A fitted model's guesses for known or invented materials (not calculations):

With ML-r²SCAN+rVV10, we obtain for amorphous In26Sb25Ge5Se44 (remark: a learned potential made the glass) an elastic modulus of 31.6 GPa.